Rough figures, taken from calculations and perturbed at random

Within approximate HSE06, the In_Hf-V_O pair in monoclinic HfO2 is found to have a binding energy (positive if they attract) (between neutral defects) of 4.42 eV.